Machine-learning estimates, not calculations

1. monoclinic HfO2 (P21/c), Ba on Hf's site next to interstitial C: ML-HSE06 (remark: shallow levels aren't counted) transition level above valence band (-1/-2) 3.51 eV
2. 4H-SiC (P6_3mc), complex formed by Pt replacing C and Be replacing Si: ML-estimated HSE06 binding energy (positive if they attract) (Be_Si(-2) + Pt_C(0) → Be_Si–Pt_C(-2)) 1.58 eV
3. Si, complex formed by a substitutional Sr dopant and a substitutional Bi dopant: ML-HSE06 (remark: shallow levels aren't counted) transition level above valence band (0/-1) 0.71 eV